At the ML-HSE06 with spin–orbit coupling level, the GaAs0.75P0.25/AlAs0.875P0.125 heterojunction on Si0.25Ge0.75(001) (remark: this method failed a lab check) shows an electron barrier from the first layer into the second of -0.16 eV.